Surrogate-model predictions for possibly hypothetical materials (not first-principles results):

| Compound | Space group | Functional | Poisson ratio |
|---|---|---|---|
| monoclinic Cd₂VO₃(PO₄) | No. 4 | ML-r²SCAN | 0.341 |
| rhombohedral Li₁₆In₉O₈ | No. 166 | ML-r²SCAN | 0.232 |
| rhombohedral Mg₄AgInGa₂ | No. 166 | ML-r²SCAN | 0.356 |
| trigonal ScZrHf | No. 164 | ML-r²SCAN | 0.260 |
| orthorhombic LaMg₆Sc₂Ag₁₂ | No. 74 | ML-r²SCAN | 0.353 |
| tetragonal Hf₂FeCoPd₂Ga₂ | No. 115 | ML-r²SCAN | 0.355 |
| monoclinic Sr₅LaB₄Ru₄C₆ | No. 5 | ML-r²SCAN | 0.329 |
| cubic SrMnZn₃ | No. 221 | ML-r²SCAN | 0.274 |
| monoclinic ZrGa₁₂ | No. 5 | ML-r²SCAN | 0.328 |
| Ta4Si6Ag5Ge20Au5 | I-42m | ML-r2SCAN+rVV10 | 0.296 |
| hexagonal CoRuAs | No. 189 | ML-r²SCAN | 0.320 |
| orthorhombic Ni₃SnC | No. 63 | ML-r²SCAN | 0.345 |
| LaPdReN | P4/nmm | ML-r²SCAN | 0.337 |
| IGaSe2 | P42/m | ML-r2SCAN+rVV10 | 0.217 |
| tetragonal MgF₂ | No. 136 | ML-r²SCAN | 0.285 |
| monoclinic Be₃Te₂Se | No. 9 | ML-r2SCAN+rVV10 | 0.215 |
| La3ScPd4 | Pmmm | ML-r²SCAN | 0.388 |
| Pr2CdO4 | I4/mmm | ML-r²SCAN | 0.332 |
| monoclinic Ti₃N₂ | No. 12 | ML-r²SCAN | 0.249 |
| orthorhombic Y₈Ge₃PTe₄ | No. 71 | ML-r2SCAN+rVV10 | 0.227 |
| RhAgZn6 | P4/mmm | ML-r²SCAN | 0.354 |
| tetragonal Cu₂HgGeTe₄ | No. 121 | ML-r2SCAN+rVV10 | 0.320 |
| cubic Sc₂₇In₉Ag₂Ir₃Ru₃ | No. 216 | ML-r²SCAN | 0.301 |
| tetragonal SrAuRh₃ | No. 107 | ML-r²SCAN | 0.332 |